Neither calculated nor measured, every value below is a machine-learned model's estimate of what the named method would find. Some random noise has been added.

Applied to the Ni interstitial at the Ge(110) face beneath a layer of Ni<sub>3</sub>Si (remark: an idealized interface), surrogate r2SCAN gives the best-site segregation energy (interface minus semiconductor interior) as -1.7 eV.
Property: binding energy (positive if they attract) (between neutral defects); system: a Pt atom occupying an Al lattice site paired with Ta at an interstitial site in wurtzite AlN (#186); surrogate HSE06 value: about 5.64 eV.
Question: For the Zn(0001)-on-β-gallia-type Ga<sub>2</sub>O<sub>3</sub>(100) interface carrying N at 0.61 monolayer coverage (remark: not checked against measurements), what is the work of separation in surrogate r2SCAN? Answer: about 0.2 J m-2.
What does surrogate HSE06 give for the E_bind (neutral pair from neutral constituents, energy cost of separating the pair) of P on O's site next to interstitial Li in ceria (CeO2) (Fm-3m)? 2.5 eV.
Using surrogate HSE06, we find that the binding energy (positive if they attract) (between neutral defects) for Cu on Ca's site next to interstitial Cr in CaF2 (Fm-3m) is about 7.59 eV.
The surrogate HSE06 data give the interstitial-to-cluster binding energy for the defect in diamond-cubic Ge (Fd-3m) made by adding one Cu atom in an interstitial position to a monovacancy with two Se substituted in its first shell (remark: all defects neutral) as 2.94 eV.
We report the surrogate HSE06 association energy (> 0 is attractive) for neutral defects for P on O's site next to interstitial Ag in cubic Sc2O3 (Ia-3) as about 3.44 eV.
When the Pd(001)-on-SrMoO<sub>3</sub>(110) interface carrying Al at a dose of 1.1e15 cm^-2 (remark: not checked against measurements) is treated with surrogate r2SCAN, the work of separation after relaxation is 2.09 J m-2.
For the stepwise interstitial binding energy of the W_i defect attached to a dopant-vacancy complex of composition SnV in silicon-I (remark: all defects neutral), surrogate HSE06 yields 2.4 eV.
With exchange and correlation described by surrogate r2SCAN, the segregation energy (minimum dopant energy over interface sites minus its energy within the semiconductor) for one Li atom in an interstitial position at the interface of Cd on Si(111) (remark: an idealized interface) is -0.43 eV.
